trigonal Ca3 Ge8 Ir4 Ni4 Y3 [P3̄] was studied in ML-r2SCAN, where its resistivity ρ at 300 K equals 52 μΩ-cm.
the hexagonal Mg (101̄0)/cubic Li₃Sb (111) interface was studied in ML-r2SCAN+rVV10 with HSE06 band edges (remark: this method failed a lab check), where its n-type barrier height equals 0.53 eV.
Within ML-r2SCAN+rVV10 with HSE06 band edges, cubic CuCl (110) deposited on rhombohedral MgTiO₃ (011̄2) is found to have a hole barrier from CuCl into MgTiO₃ of 2.75 eV.
tetragonal Cu2 Mg1 Si1 Te4 [I4̄2m] was studied in ML-r2SCAN, where its clamped-ion permittivity ε∞ computed with the r2SCAN functional equals 9.3.